# Machine-learning estimates for real and hypothetical materials (not first-principles results)

ML-r2SCAN gives the (110) surface of VPt7 [I4/mmm] a work function Φ of 5.29 eV. ML-r2SCAN gives YbMn2(010) surface [Ama2, #40] a work function Φ of 3.25 eV. ML-r2SCAN predicts that ZrGe2Ga2(110) surface [I4/mmm, #139] has a work function Φ of 4.21 eV. ML-r2SCAN+rVV10 predicts that SnNbO3(100) surface [P2/c, #13] has a work function Φ of 4.05 eV. ML-r2SCAN gives Sm8Sb3Ir8(20-1) surface [C2/m, #12] a work function Φ of 3.16 eV. ML-r2SCAN predicts that the (100) surface of Ti6Co5Pt [Immm] has a work function Φ of 4.22 eV. ML-r2SCAN predicts that Ba3Pd2C2(0001) surface [R-3m, #166] has a work function Φ of 2.56 eV. ML-r2SCAN gives SrSn2Ge2(10-11) surface [P-3m1, #164] a work function Φ of 3.74 eV.